Surrogate-model predictions

According to ML-predicted r²SCAN+rVV10, Fm-3m ScS(100) on Pm-3m MgAg(100) has a work of separation of 0.98 J/m². According to ML-predicted r²SCAN+rVV10, P63/mmc PtSn(10-11) on Fmmm Cs2P3(001) (remark: this method failed a lab check: work of separation) has a work of separation of 0.53 J/m². According to ML-predicted r²SCAN+rVV10, Pnma PdSi(011) on Pm-3m ScAl3(100) has a work of separation of 2.42 J/m². According to ML-predicted r²SCAN+rVV10, TiAl(101)/ZrN(001) (rock salt structure) (remark: this method has passed no lab check, and failed one on pairs that react) has a work of separation of 2.29 J/m². At the ML-predicted r²SCAN+rVV10 level, Ta(100)/RbBr(110) (remark: this method failed a lab check: work of separation) shows a work of separation of 0.54 J/m². According to ML-predicted r²SCAN+rVV10, R-3c Zr3O(11-23) on Pm-3m LaMg(110) has a work of separation of 2.25 J/m². At the ML-predicted r²SCAN+rVV10 level, CoAl(100)/cubic ZnS(110) (remark: this method failed a lab check: work of separation) shows a work of separation of 2.78 J/m². According to ML-predicted r²SCAN+rVV10, CaMg2Sb2(0001)/ZrOS(100) has a work of separation of 1.6 J/m². According to ML-predicted r²SCAN+rVV10, Hf2Ge(112)/HfS3(001) (remark: this method failed a lab check: work of separation) has a work of separation of 2.31 J/m². At the ML-predicted r²SCAN+rVV10 level, PbS(110)/AlGaAs2(100) [zincblende (110)] shows a work of separation of 1.16 J/m². According to ML-predicted r²SCAN+rVV10, IrGe4(0001)/W2C(010) has a work of separation of 3.58 J/m². According to ML-predicted r²SCAN+rVV10, SiTe2(0001)/Cu2GeSe3(010) (remark: this method failed a lab check: work of separation) has a work of separation of 0.29 J/m².